Predictions of a model fitted to DFT for materials that may not exist (not calculations):

We ran ML-r2SCAN on Ba3ScSiAu2 in P4/mbm and found that its plasma energy ħω_p is 2.0 eV.